| Crystal | Space group | Case | Theory | Remark | Result |
|---|---|---|---|---|---|
| NiGa2TiO6 | P21 | at 300 K | ML-r2SCAN+U | - | isotopically pure lattice thermal conductivity 9 W/m·K |
| Si–Al–Nb–O–N glass (26.5 at.% Si, 9.9 at.% Al, 3.2 at.% Nb, 30.3 at.% O and 30.3 at.% N) | - | - | ML-r2SCAN with HSE06's shift | a learned potential made the glass; this method failed a lab check | predicted Tauc bandgap E_g 3.7 eV |
| BaSbTe glass (atomic ratio Ba:Sb:Te = 3:66:31) | - | - | ML-r2SCAN+rVV10 | a learned potential made the glass | Young's modulus of elasticity 26 GPa |
| InP/In0.25Al0.75As on In0.875Al0.125As(001) | - | - | ML-HSE06+SOC | this method failed a lab check | band offset CBM(In0.25Al0.75As) − CBM(InP) 0.5 eV |
| K5OBr | C2/c | - | ML-HSE06 hybrid DFT | - | predicted bandgap 0.0 eV |
| Ni(111) on Na2O(110) (antifluorite structure) | - | - | ML-r2SCAN+rVV10 | this method failed a lab check | work of separation 1.2 J/m^2 |
| PdH/Cd2SeTe(001) Schottky junction | - | - | ML-r2SCAN with HSE06 band edges | this method failed a lab check | n-type Schottky barrier 0.1 eV |
| YCu3Zn | I4mm | - | ML-r2SCAN meta-GGA | - | bare plasma frequency ω_pl 5.9 eV |
| W-Nb compound W7Nb | No. 229 | - | ML-r2SCAN meta-GGA | - | bare plasma frequency ω_pl 6.9 eV |
| junction between BaSn0.25Ti0.75O3 and YScO3 grown on NdScO3(001) | - | - | an ML model of a dielectric-dependent hybrid+SOC | this method failed a lab check | band offset CBM(YScO3) − CBM(BaSn0.25Ti0.75O3) 3.1 eV |
| YbSn2P2 | R-3m | - | ML-r2SCAN+rVV10 | - | E_f -0.6 eV per atom |
| BaLaMgSbO6 | C2/c | - | ML-r2SCAN meta-GGA | - | predicted bandgap 4.3 eV |